Machine-learning estimates, not calculations

crystal & functional & separation work [J m⁻²] \\
\hline
film of TbHg(111) on ZrSi$_{2}$(010) & estimated r²SCAN+rVV10 & 2.92 \\